Surrogate-model predictions

rhombohedral BaSnF6(10-10)/orthorhombic GeAsSe(001) by surrogate r²SCAN+rVV10 => work of separation W_sep 0.23 J/m^2